Calculated results with some random noise added

- wurtzite GaN, one In atom in place of a host Ga atom next to one N atom in an interstitial position: approximate HSE06 pair binding energy at total charge 0 -0.52 eV
- HfO2 (Pca21), 0 state of the interstitial Cr atom, polar orthorhombic, unpaired electrons: 2: approximate r2SCAN (remark: If the spin changes on the way, to 4 unpaired electrons, the barrier in r2SCAN could be as low as 1.75 eV; If the spin changes on the way, to 4 unpaired electrons, the barrier in HSE06 could be as low as 1.60 eV) activation energy for migration (along [0 0 1]) 2.09 eV
- β-Ga2O3, Li on Ga's site next to N on O's site: approximate HSE06 ε(+2/+1) measured down from the conduction band edge 1.42 eV
- hexagonal La2O3, complex of N occupying one O site and N occupying one O site at nearest-neighbour separation: approximate HSE06 (remark: N_O–N_O(+4) may not be converged; the host may rearrange around N_O(+2); a level of N_O–N_O may be missing) pair binding energy (N_O(+2) + N_O(+2) → N_O–N_O(+4)) 3.66 eV
- diamond cubic Si, nearest-neighbor pair of a vacant Si site and N replacing a Si atom: approximate HSE06 charge-conserving binding energy for N_Si(+1) + v_Si(0) → N_Si–v_Si(+1) 2.45 eV
- wurtzite AlN (P63mc), Be at an Al site next to the Al vacancy: approximate HSE06 (remark: Be_Al–v_Al can rearrange into a lower defect) ε(-1/-2) above the valence band maximum 2.01 eV
- α-quartz SiO2, nearest-neighbor pair of the silicon vacancy and substitutional fluorine on the oxygen sublattice: approximate HSE06 (remark: the host may rearrange around v_Si(-2)) pair binding energy (F_O(+1) + v_Si(-2) → F_O–v_Si(-1)) 5.03 eV
- 4H-SiC, nearest-neighbour configuration of P on the Si sublattice and a single Si vacancy: approximate HSE06 (remark: P_Si–v_Si can rearrange into a lower defect; v_Si can rearrange into a lower defect) binding energy for P_Si(+1) + v_Si(-1) → P_Si–v_Si(0) 0.97 eV
- bixbyite In2O3, one F atom in place of a host O atom adjacent to one N atom in place of a host O atom: approximate HSE06 (remark: F_O–N_O(+5) may not be converged) +5/+4 level, VBM-referenced 0.51 eV
- wurtzite ZnO (P63mc), complex of N replacing an O atom and Na at a Zn site: approximate HSE06 (remark: a level of Na_Zn may be missing) E_B (neutral) 1.23 eV
- monoclinic ZrO2, titanium on the zirconium site next to a F_i interstitial: approximate HSE06 (remark: Ti_Zr–F_i can rearrange into a lower defect; F_i can rearrange into a lower defect) binding energy for E_F pinned at mid-gap 0.01 eV
- GaAs (F-43m), Sc_Ga bound to a nearest-neighbour Ga vacancy with charge -3, zinc-blende: approximate HSE06 diffusion barrier (in all three dimensions) 2.39 eV
- β-Si3N4, nearest-neighbour pair of substitutional B on the Si site and one Si atom in place of a host N atom: approximate HSE06 (remark: B_Si–Si_N can rearrange into a lower defect) +2/+1 thermodynamic level (from VBM) 1.36 eV
- tetragonal rutile SnO2, Sn vacancy: approximate HSE06 (remark: the host may rearrange around v_Sn(-1); v_Sn can rearrange into a lower defect) -1/-3 charge-state transition energy above the VBM 2.57 eV
- α-Al2O3 (R-3c), N at an O site: approximate HSE06 transition level above valence band (0/-1) 2.73 eV
- cubic Y2O3 (Ia-3), nearest-neighbor pair of silicon substituting for yttrium and hafnium on the yttrium site: approximate HSE06 position of the +2/0 level above the VBM 4.05 eV
- hexagonal BN, nearest-neighbor pair of a vacant boron site and aluminum replacing a boron atom: approximate HSE06 (remark: Al_B–v_B(-2) has rearranged away from the named sites; v_B can rearrange into a lower defect) binding energy associated with Al_B(0) + v_B(-2) → Al_B–v_B(-2) 2.27 eV
- bulk 2H-WS2, Re replacing a W atom: approximate HSE06 (remark: the donor level of Re_W is probably too deep) E_C − ε(0/-1) 0.01 eV
- HfZrO4 (Pc), complex of the Al_Zr substitutional defect and N on the O sublattice at nearest-neighbour separation, an ordered alloy: approximate HSE06 thermodynamic -1/-2 level above the valence band 2.63 eV
- hafnon, HfSiO4, complex of the V_O defect and Y substituting for Hf at nearest-neighbour separation: approximate HSE06 binding energy (positive if they attract) (Y_Hf(-1) + v_O(0) → Y_Hf–v_O(-1)) 0.93 eV
- zinc-blende GaP, Cd occupying one Ga site next to Te substituting for P: approximate HSE06 equilibrium binding energy at the conduction band's bottom 0.5 eV
- zinc-blende InP (F-43m), P on the In sublattice directly beside P at a site normally held by In: approximate HSE06 (remark: at or just beyond a band edge in HSE06) transition level below conduction band (+3/+2) 1.99 eV